ML estimates for materials that may not exist (not simulated directly).

We ran an ML model of the study of adsorption in HSE06 (starting from r²SCAN's structures) on the (210) surface of ZnCr5Se8 (F-43m) and found that its ΔE_H* (HSE06) is 0.04 eV.

We ran ML-RPBE on NaCrHfS₄ (101̄) (P2/m) and found that its Ead of H using RPBE is 0.74 eV.

We ran an ML model of the study of adsorption in HSE06 (starting from r²SCAN's structures) on NbMo₂Si₆ (221) (C222) and found that its CO adsorption energy (HSE06) is -1.78 eV.

We ran ML-RPBE on Ho₂In₃Ge₂IrPt₂ (001) (Cm) and found that its Ead of S using RPBE is -1.53 eV.

We ran ML-r2SCAN on InBi₄Pd₆ (010) (Pbca) and found that its r²SCAN adsorption energy of N is 1.91 eV.

When the (100) surface of Li3Cu4Pd10Au5 (P4/mmm) is calculated with ML-RPBE, the RPBE adsorption energy of NH₃ is -0.56 eV.

We ran an ML model of the study of adsorption in HSE06+D4 (starting from r²SCAN's structures) on Y₇Hf₂Si₁₅ (213̄1) (P6̄2m) and found that its ΔE_F* (HSE06+D4) is -2.25 eV.

When LiTe₂ (120) (Pnnm) is calculated with ML-RPBE, the Ead of O using RPBE is 1.20 eV.

We ran ML-BEEF-vdW, on RPBE's structures on BaCo₁₂B₆ (0001) (R3̄m) and found that its CO adsorption energy (BEEF-vdW) is -2.02 eV.

We ran an ML model of the study of adsorption in HSE06 (starting from r²SCAN's structures) on Na₃Hf₃Be₆Cu₂Hg (100) (P4/mmm) and found that its OH adsorption energy (HSE06) is -1.83 eV.

We ran ML-BEEF-vdW, on RPBE's structures on Hf₂In₃P₄ (0001) (P6₃/mmc) and found that its CO adsorption energy (BEEF-vdW) is -0.02 eV.

We ran ML-r2SCAN on Y₃CoSi₄ (0001) (P6̄2c) and found that its r²SCAN adsorption energy of F is -2.70 eV.